Estimates, from a fitted model

For each compound: ML-estimated band-gap energy [eV]; ML-estimated Debye characteristic temperature [K]; ML-estimated enthalpy of formation ΔH_f [eV/atom]
AlSiAgO4: 4.5 396 -2.62
In5NaO9Sr: 3.5 383 -2.08
BaIn2Te4 (Imma): 1.5 151 -0.88
Cs12In4Se18Sn3: 2.3 127 -1.14
Rb3Ba4Ce3In4Se16: 2.1 181 -1.70
Br2Cd0.98Zn0.02 (P-3m1): 4.6 149 -1.09
Na2Cd2S3: 2.7 244 -0.97
K9.7Rb0.3Zn4Ge4S17: 3.3 237 -1.14
Mg0.09Cu0.91Cr2O4: 1.8 523 -2.02
GeIn2Se6Zn: 2.0 208 -0.62
Sr7.98Ca0.02ZnB6N12: 3.2 379 -1.20
Na1.98K0.02InCuF7: 4.0 340 -2.61
C6K18SeSn2: 1.6 195 -0.13
K0.5Li0.5I: 5.7 147 -1.56
PbTe0.5Se0.35S0.1455O0.0045: 0.32 168 -0.42
Cs2NaS4V: 2.2 167 -1.29
LiBr0.8I0.2 (Fm-3m): 6.5 234 -1.72
B0.03Al0.97N: 6.0 958 -1.62
Al4Rb2Se7: 3.2 188 -1.30
Li0.55Zn0.45Ge1.5Ga0.5N3: 3.4 597 -0.50
Bi1.915Ga0.0106Pb0.0954Te2.979: 0.22 158 -0.18
Ga5Hg4RbSe12: 1.8 177 -0.62
Bi3S2N0.97Se0.03O11: 3.6 263 -1.33
LaPb6BrO6.93N0.07: 2.6 175 -1.61